Surrogate-model predictions for known or invented materials (not simulated directly):

| crystal | space group | case | method | E_surf [J/m^2] |
|---|---|---|---|---|
| Sc3AuCu3 | C2/m, #12 | (11-4) surface | ML-r²SCAN | 1.41 |
| GaTa | Pm-3m, #221 | (100) surface | ML-r²SCAN | 1.71 |
| Sr2La2Cu3TePd2 | Cmmm, #65 | (021) surface | ML-r²SCAN | 0.74 |
| AgGe2Cl5 | C2/m, #12 | (001) surface | ML-r2SCAN+rVV10 | 0.15 |
| MnTh9 | P4/mmm, #123 | (105) surface | ML-r²SCAN | 1.12 |
| Hg4Fe2Zr6N3 | C2/m, #12 | (101) surface | ML-r²SCAN | 1.48 |
| AlFe3Mn2B4 | Pmmm, #47 | (122) surface | ML-r²SCAN | 2.32 |
| lanthanum monogermanide (LaGe) | Cmcm, #63 | (101) surface | ML-r²SCAN | 0.80 |